Machine-learning estimates, not calculations

We ran ML-r2SCAN+rVV10 on Ag₃Sn (021)/RuB₂ (100) and found that its work of separation W_sep is 2.5 J/m2.

When Ba₃TiS₅ (001)/Ca₄Al₆O₁₃ (100) is calculated with ML-r2SCAN+rVV10, the work of separation W_sep is 1.3 J/m2.

We ran ML-r2SCAN+rVV10 on Pm-3m NbIr3(100) on Pm-3m ScPt(110) and found that its work of separation W_sep is 4.2 J/m2.

We ran ML-r2SCAN+rVV10 on Cu₃Al (100)/TiGe₂ (010) and found that its work of separation W_sep is 2.3 J/m2.

We ran ML-r2SCAN+rVV10 on PdCoO₂ (0001)/LaH₂ (111) and found that its work of separation W_sep is 4.9 J/m2.

We ran ML-r2SCAN+rVV10 on Fe₃Si (110)/ThIr₅ (101̄0) and found that its work of separation W_sep is 4.4 J/m2.

When AlSb (100)/SnO (001) is calculated with ML-r2SCAN+rVV10, the work of separation W_sep is 0.4 J/m2.

When BaAg₂ (121)/TiB₂ (101̄1) is calculated with ML-r2SCAN+rVV10, the work of separation W_sep is 1.8 J/m2.

We ran ML-r2SCAN+rVV10 on Hf₃Te₂ (001)/Pt₆Si₅ (001) and found that its work of separation W_sep is 0.9 J/m2.

We ran ML-r2SCAN+rVV10 on P6/mmm NbAu2(10-10) on R-3m RbTbS2(10-14) (remark: this method failed a lab check: work of separation) and found that its work of separation W_sep is 2 J/m2.

We ran ML-r2SCAN+rVV10 on K (110) in contact with HfN (001) (remark: this method has passed no lab check, and failed one on pairs that react) and found that its work of separation W_sep is 0.6 J/m2.

We ran ML-r2SCAN+rVV10 on HfTe₅ (010)/LaSn₃ (110) and found that its work of separation W_sep is 0.7 J/m2.

We ran ML-r2SCAN+rVV10 on SrMg₂As₂ (0001)/BaF₂ (111) and found that its work of separation W_sep is 1.2 J/m2.

We ran ML-r2SCAN+rVV10 on HfSi (110)/hexagonal NbN (101̄0) and found that its work of separation W_sep is 2.1 J/m2.

We ran ML-r2SCAN+rVV10 on TiTe₂ (0001)/CuS (0001) and found that its work of separation W_sep is 1 J/m2.

When P-6m2 WN(10-10) on P-3m1 SrZn2As2(10-11) is calculated with ML-r2SCAN+rVV10 (remark: this method failed a lab check: work of separation), the work of separation W_sep is 0.8 J/m2.

We ran ML-r2SCAN+rVV10 on Fe₃Al₂Si₄ (001)/PdTe (0001) and found that its work of separation W_sep is 3.1 J/m2.

We ran ML-r2SCAN+rVV10 on HfRu (111)/YB₁₂ (111) and found that its work of separation W_sep is 5.2 J/m2.

When Ru (101̄1)/AlGaN₂ (100) [wurtzite (11-20)] is calculated with ML-r2SCAN+rVV10 (remark: this method failed a lab check: work of separation), the work of separation W_sep is 2.9 J/m2.

We ran ML-r2SCAN+rVV10 on Al3Sc(111) on NbB(111) (CrB structure) (remark: this method has passed no lab check, and failed one on pairs that react) and found that its work of separation W_sep is 3.3 J/m2.

When Pm-3m KZnF3(110) on Pnnm FeSe2(101) is calculated with ML-r2SCAN+rVV10, the work of separation W_sep is 0.7 J/m2.

We ran ML-r2SCAN+rVV10 on ScAl₃ (100)/TiSi₂ (010) [Cmcm] and found that its work of separation W_sep is 2.9 J/m2.

When P4/mmm K2PdCl4(100) on I4/mmm Ba2ZnN2(101) is calculated with ML-r2SCAN+rVV10, the work of separation W_sep is 0.7 J/m2.

When ScB₁₂ (111)/ThIr₅ (112̄1) is calculated with ML-r2SCAN+rVV10, the work of separation W_sep is 5.1 J/m2.